{"formula": "CoTe3", "sg": "P2/m, No. 10", "case": "neutral vacancy on the Te sublattice (V_Te), Te-rich", "xc": "ML-r2SCAN", "energy of formation [eV]": 1.04}
{"formula": "Sc3RhSn3", "sg": "Pnma", "case": "neutral Sn vacancy, Sn-rich", "xc": "ML-r2SCAN", "energy of formation [eV]": 1.74}
{"formula": "Y3AlRu2", "sg": "P4/mmm, No. 123", "case": "neutral vacancy on the Y sublattice (V_Y), Y-rich", "xc": "ML-r2SCAN", "energy of formation [eV]": 3.01}
{"formula": "FeCr2C2", "sg": "Cmcm, No. 63", "case": "neutral vacancy on the C sublattice (V_C), C-rich", "xc": "ML-r2SCAN", "energy of formation [eV]": 0.52}